compound & symmetry & method & hole polaron binding [meV] \\
\hline
Ag2CuAlO4 & C2/m & ML-r2SCAN+rVV10 and r2SCAN & 36 \\
CsGaP7Pt5 & P21 & ML-r2SCAN+rVV10 and r2SCAN & 8 \\
K4NpS5 & I4/m & ML-r2SCAN+rVV10 and r2SCAN & 135 \\
Y2Te7Pd7Se21O3 & P2_1/m & ML-r2SCAN+rVV10 and r2SCAN & 13 \\
AuSr2Sb & Fm-3m & ML-r2SCAN+rVV10 and r2SCAN & 4 \\
Al3InAg4Te4O4 & P21/c & ML-r²SCAN & 37 \\
LaBa2SbO6 & C2/m & ML-r²SCAN & 297 \\
layered trirutile MoNbLiO6 & - & ML-r²SCAN & 312 \\
RaCaMgSb2 & Cmc21 & ML-r2SCAN+rVV10 and r2SCAN & 16 \\
Mo2PbO8 & P-3m1 & ML-r2SCAN+rVV10 and r2SCAN & 257 \\
HfY2N2S2 & I4/mmm & ML-r²SCAN & 63 \\
YO2H2Br & Pm-3m & ML-r2SCAN+rVV10 and r2SCAN & 188 \\
Nb2PdO6 & C2/c & ML-r²SCAN & 226 \\
Sn5O10V2 & P-1 & ML-r²SCAN & 149 \\
AgZn4Al2BSe9 & R3 & ML-r²SCAN & 40 \\
Cd2MgTb3Na2RbTe9 & P2/c & ML-r2SCAN+rVV10 and r2SCAN & 30 \\
AlCuTeS & Cc & ML-r²SCAN & 17 \\
SrAg2GeTeS3 & P1 & ML-r2SCAN+rVV10 and r2SCAN & 27 \\
In2CdLi4Se8 & I-4 & ML-r2SCAN+rVV10 and r2SCAN & 48 \\
Sr4CaTe5 & I4/mmm & ML-r2SCAN+rVV10 and r2SCAN & 36 \\
AgIn2Cs3 & Cm & ML-r²SCAN & 22 \\
Sn2SiS6 & C2/c & ML-r2SCAN+rVV10 and r2SCAN & 57 \\
Ru3SeS5 & P2_1 & ML-r²SCAN & 11 \\
ordered LiAl0.5Ga0.5O2 & P3m1 & ML-r2SCAN+rVV10 and r2SCAN & 425 \\